Formula, Symmetry, Case, Theory, Remark, Donor level (0/+1) above E_v [eV]
LaNbO4, C2/c, O-site vacancy, ML-DD-RSH-CAM, further charges may be stable, 4.70
Ga5Te5As2P3S15, Pc, S-on-Te antisite, ML-r2SCAN+rVV10 with HSE06 band edges, further charges may be stable, 0.12
Be5Te3S2, Pm-3m, interstitial Be, ML-DD-RSH-CAM, further charges may be stable, 1.99
CdZn3S4, Pmn21, S-on-Cd antisite, ML-DD-RSH-CAM, further charges may be stable, 1.08
RbOH·H2O, Cmc21, Ba on Rb's site, ML-HSE, further charges may be stable, 6.16
CuInSeS, Cc, interstitial H, ML-r2SCAN with HSE06 band edges, further charges may be stable, 0.98
PtS2, R-3m, Sb on the S site, ML-HSE, further charges may be stable, 0.45
CdZnTe2, Pmc21, Al on the Zn site, ML-HSE, further charges may be stable, 1.85
Cs3Zn3ReF16, Cmmm, Cs-site vacancy, ML-HSE, further charges may be stable, 0.09
Ba3Al3As5, R-3c, interstitial Al, ML-HSE, further charges may be stable, 1.47
SrTeS2, Pm, Al on the S site, ML-DD-RSH-CAM, further charges may be stable, 0.82
SrS, Fm-3m, F on the S site, ML-HSE, further charges may be stable, 3.43
ZnTiO3, R-3, Fe on Zn's site, ML-r2SCAN with HSE06 band edges, further charges may be stable, 3.06
Sm3AlS6, Cmc21, interstitial S, ML-r2SCAN with HSE06 band edges, further charges may be stable; 4f levels left out, 0.64
MgSnP2, P-1, Sn-on-P antisite, ML-r2SCAN with HSE06 band edges, further charges may be stable, 0.57
Ti3Ge7O20, Cmmm, Ge on Ti's site, ML-r2SCAN with HSE06 band edges, further charges may be stable, 0.37